Surrogate-model predictions

We ran ML-estimated HSE06 hybrid DFT on the complex formed by a Mg vacancy and a C-on-O substitution in periclase (MgO) and found that its binding energy (positive if they attract) (C_O(+3) + v_Mg(-2) → C_O–v_Mg(+1)) is 4.67 eV. When the complex formed by a Be interstitial and a Li-on-Hf substitution in o-HfO₂ (Pca2₁, No. 29) is calculated with estimated HSE06 hybrid DFT, the binding energy (positive if they attract) (Li_Hf(-1) + Be_i(+2) → Li_Hf–Be_i(+1)) is 1.54 eV. We ran surrogate HSE06 hybrid DFT on the complex formed by a Ca-on-Al substitution and an As-on-Al substitution in θ-Al₂O₃ and found that its binding energy (positive if they attract) (between neutral defects) is 3.08 eV. We ran estimated HSE06 hybrid DFT on the complex formed by a Zr-on-Ga substitution and a Se-on-O substitution in β-Ga₂O₃ (C2/m, No. 12) (remark: shallow levels aren't counted) and found that its transition level above valence band (+3/+1) is 1.13 eV. We ran surrogate HSE06 hybrid DFT on the complex formed by a Ga-on-Cd substitution and a Ca-on-Cd substitution in zinc-blende CdTe and found that its binding energy (positive if they attract) (Fermi level at the valence band's top) is 0.08 eV. We ran ML-r2SCAN meta-GGA on vacancy-mediated I diffusion on the Si sublattice in SiC (F4̄3m, No. 216) (3C, q = -1) and found that its migration barrier is 4.57 eV. We ran estimated HSE06 hybrid DFT on the complex formed by a Se-on-O substitution and a K-on-Si substitution in zircon (ZrSiO₄) (remark: shallow levels aren't counted) and found that its transition level below conduction band (-2/-3) is 2.93 eV. We ran surrogate HSE06 hybrid DFT on the complex formed by a Sb-on-Si substitution and a Ge-on-Si substitution in β-Si₃N₄ and found that its binding energy (positive if they attract) (Ge_Si(0) + Sb_Si(+1) → Ge_Si–Sb_Si(+1)) is -0.04 eV. When the complex formed by a Nb-on-B substitution and a Ga-on-B substitution in cubic BAs is calculated with ML-estimated HSE06 hybrid DFT, the binding energy (positive if they attract) (Ga_B(0) + Nb_B(0) → Ga_B–Nb_B(0)) is 0.06 eV. We ran surrogate r2SCAN meta-GGA on vacancy-mediated Lu diffusion on the C sublattice in C (Fd3̄m, No. 227) (diamond-cubic, q = 0) and found that its migration barrier is 9.43 eV. When the complex formed by a K interstitial and a La-on-Be substitution in wurtzite BeO (P6₃mc, No. 186) is calculated with estimated HSE06 hybrid DFT, the binding energy (positive if they attract) (La_Be(+1) + K_i(+1) → La_Be–K_i(+2)) is -0.5 eV. When vacancy-mediated Al diffusion on the Zr sublattice in ZrO₂ (P2₁/c, No. 14) (monoclinic, q = -5) is calculated with surrogate r2SCAN meta-GGA, the migration barrier is 2.2 eV. When Al on Mo's site next to interstitial Cr in 2H-MoS2 (P63/mmc) is calculated with ML-estimated HSE06 hybrid DFT (remark: shallow levels aren't counted), the transition level above valence band (0/-1) is 0.53 eV. We ran ML-HSE06 hybrid DFT on the complex formed by a Na interstitial and a P-on-O substitution in ordered Hf₀.₅Zr₀.₅O₂ (Pc, No. 7) (an ordered alloy) and found that its binding energy (positive if they attract) (P_O(+3) + Na_i(+1) → P_O–Na_i(+4)) is -0.16 eV. We ran surrogate HSE06 hybrid DFT on the complex formed by a Fe interstitial and a Ta-on-Sn substitution in rutile SnO₂ (remark: shallow levels aren't counted) and found that its transition level below conduction band (+2/+1) is 0.59 eV. When As migration by the vacancy mechanism in Si (Fd-3m) (diamond-cubic, on Si's site, paired with a vacancy of Si, charge +2) is calculated with estimated HSE06 hybrid DFT, the migration barrier is 1.69 eV. We ran estimated HSE06 hybrid DFT on the complex formed by a Cd-on-B substitution and a C-on-B substitution in zinc-blende BN (remark: shallow levels aren't counted) and found that its transition level above valence band (+1/0) is 0.58 eV. We ran ML-predicted HSE06 hybrid DFT on the complex formed by a Zr-on-Ga substitution and an As-on-Ga antisite defect in zinc-blende GaAs (F4̄3m, No. 216) and found that its binding energy (positive if they attract) (Fermi level at the valence band's top) is -0.53 eV. We ran ML-predicted HSE06 hybrid DFT on the complex formed by a Ga-on-N substitution and a Cl-on-O substitution in sinoite (Si₂N₂O) and found that its binding energy (positive if they attract) (Cl_O(+1) + Ga_N(+2) → Cl_O–Ga_N(+3)) is -0.69 eV. When the complex formed by a Zn vacancy and an In-on-Zn substitution in sphalerite ZnSe is calculated with surrogate HSE06 hybrid DFT, the binding energy (positive if they attract) (Fermi level at the conduction band's bottom) is 0.85 eV. We ran surrogate HSE06 hybrid DFT on B migration by the vacancy mechanism in CaF2 (Fm-3m) (fluorite-type, on Ca's site, paired with a vacancy of Ca, charge -1) and found that its migration barrier is 1.46 eV. We ran ML-HSE06 hybrid DFT on the complex formed by a Lu-on-Al substitution and a C-on-N substitution in wurtzite AlN (P6₃mc, No. 186) (remark: shallow levels aren't counted) and found that its transition level above valence band (+1/0) is 0.62 eV. When interstitial N next to interstitial vanadium (V, which isn't a vacancy) in zinc-blende AlAs (F-43m) is calculated with ML-estimated HSE06 hybrid DFT, the binding energy (positive if they attract) (N_i(0) + vanadium_i(+2) → N_i–vanadium_i(+2)) is 0.96 eV. We ran surrogate HSE06 hybrid DFT on the complex formed by interstitial Si and a C-on-Si substitution in HfSiO₄ (I4₁/amd, No. 141) and found that its binding energy (positive if they attract) (C_Si(0) + Si_i(-2) → C_Si–Si_i(-2)) is 3.28 eV.